Machine-learning estimates, not calculations

Q: What does surrogate r²SCAN+rVV10 give for Cu2SiSe3(010) grown on SrNb2O6(010)?
A: The work of separation (WoS) is 0.74 J/m^2.

Task: estimate the surrogate r²SCAN+rVV10 result for P6/mmm SrPd5(0001) on Pm-3m TaIr3(111).
Answer: work of separation (WoS) 4.47 J/m^2

Q: What does surrogate r²SCAN+rVV10 give for Pm-3m SrTl(100) on F-43m SiC(100) (remark: this method failed a lab check: work of separation)?
A: The work of separation (WoS) is 3.27 J/m^2.

Q: What does surrogate r²SCAN+rVV10 give for cubic GeTe(100) grown on AlN(10-10)?
A: The work of separation (WoS) is 1.15 J/m^2.

Q: What does surrogate r²SCAN+rVV10 give for bcc W(110) grown on TiB2(0001)?
A: The work of separation (WoS) is 6.48 J/m^2.

Q: What does surrogate r²SCAN+rVV10 give for hexagonal Co(0001) grown on Ba3As2O8(0001) (remark: this method failed a lab check: work of separation)?
A: The work of separation (WoS) is 0.44 J/m^2.

Task: estimate the surrogate r²SCAN+rVV10 result for Ti2GaC(10-10) grown on Ti2GaN(10-10).
Answer: work of separation (WoS) 4.36 J/m^2

Task: estimate the surrogate r²SCAN+rVV10 result for a Co(0001)/TiB(101) stack (remark: this method has passed no lab check, and failed one on pairs that react).
Answer: interfacial cleavage energy 3.85 J/m^2

Q: What does surrogate r²SCAN+rVV10 give for Fm-3m Rh(111) on Fm-3m LaMg3(110)?
A: The work of separation (WoS) is 3.77 J/m^2.

Q: What does surrogate r²SCAN+rVV10 give for Im-3m Na(111) on Pm-3m CuAu3(111)?
A: The work of separation (WoS) is 1.55 J/m^2.

Q: What does surrogate r²SCAN+rVV10 give for a Mg(0001)/MgWO4(−111) stack (remark: this method failed a lab check: a work of adhesion's change between two substrates)?
A: The interfacial cleavage energy is 1.06 J/m^2.

Task: estimate the surrogate r²SCAN+rVV10 result for Be(10-11) grown on Ta(100).
Answer: work of separation (WoS) 3.95 J/m^2

Q: What does surrogate r²SCAN+rVV10 give for Ru7B3(0001) grown on Cu2HgSiS4(010) (remark: this method failed a lab check: work of separation)?
A: The work of separation (WoS) is 2.19 J/m^2.

Task: estimate the surrogate r²SCAN+rVV10 result for tetragonal YSi2(001) grown on ScRh3(111).
Answer: work of separation (WoS) 3.86 J/m^2

Q: What does surrogate r²SCAN+rVV10 give for Fm-3m PbS(111) on F-43m BeSe(111)A?
A: The work of separation (WoS) is 0.45 J/m^2.

Q: What does surrogate r²SCAN+rVV10 give for Fe(110) grown on La4O4Se3(110) (remark: this method failed a lab check: work of separation)?
A: The work of separation (WoS) is 1.6 J/m^2.

Q: What does surrogate r²SCAN+rVV10 give for Bi12GeO20(100) grown on K2PtS2(001)?
A: The work of separation (WoS) is 0.53 J/m^2.

Task: estimate the surrogate r²SCAN+rVV10 result for I41md NbP(103) on Cmcm TaB(001).
Answer: work of separation (WoS) 3.5 J/m^2

Q: What does surrogate r²SCAN+rVV10 give for LaOS(110) grown on CaO2H2(0001)?
A: The work of separation (WoS) is 0.76 J/m^2.

Q: What does surrogate r²SCAN+rVV10 give for Mo2GaC(0001) grown on NbRu(111)?
A: The work of separation (WoS) is 5.17 J/m^2.

Q: What does surrogate r²SCAN+rVV10 give for Pt(111) grown on HfO2(011) (Pbca) (remark: this method failed a lab check: work of separation)?
A: The work of separation (WoS) is 1.58 J/m^2.

Task: estimate the surrogate r²SCAN+rVV10 result for Sb(0001) on MgWO4(010) (wolframite structure) (remark: this method failed a lab check: a work of adhesion's change between two substrates).
Answer: interfacial cleavage energy 0.31 J/m^2

Q: What does surrogate r²SCAN+rVV10 give for CuNbO3(110) grown on YNiBi(100)?
A: The work of separation (WoS) is 1.79 J/m^2.

Task: estimate the surrogate r²SCAN+rVV10 result for Tl2PtCl6(111) grown on Mg3Sb2(0001).
Answer: work of separation (WoS) 0.81 J/m^2

Q: What does surrogate r²SCAN+rVV10 give for an In(101)/KBr(001) stack (remark: this method failed a lab check: a work of adhesion's change between two substrates)?
A: The interfacial cleavage energy is 0.26 J/m^2.

Q: What does surrogate r²SCAN+rVV10 give for P63/mmc Pm(0001) on P3221 SiO2(01-11) (remark: this method failed a lab check: work of separation)?
A: The work of separation (WoS) is 2.12 J/m^2.

Q: What does surrogate r²SCAN+rVV10 give for Fm-3m TaC(100) on P6/mmm FeSn(0001)?
A: The work of separation (WoS) is 2.98 J/m^2.

Q: What does surrogate r²SCAN+rVV10 give for Ag(100) grown on KZnF3(110) (remark: this method failed a lab check: work of separation)?
A: The work of separation (WoS) is 0.51 J/m^2.

Task: estimate the surrogate r²SCAN+rVV10 result for ThNi2(10-10) grown on NbIr3(100).
Answer: work of separation (WoS) 5.73 J/m^2

Q: What does surrogate r²SCAN+rVV10 give for Nb5B6(010) grown on Ti5Al2C3(0001)?
A: The work of separation (WoS) is 4.14 J/m^2.

Q: What does surrogate r²SCAN+rVV10 give for Y2C(0001) grown on Ti(10-10)?
A: The work of separation (WoS) is 2.54 J/m^2.

Task: estimate the surrogate r²SCAN+rVV10 result for AcH2(111) grown on Lu(0001).
Answer: work of separation (WoS) 1.8 J/m^2